Predictions of a model fitted to DFT:

ML-r2SCAN gives Ni₅Ru₃ (Cmcm) a predicted Eg of 0.0 eV.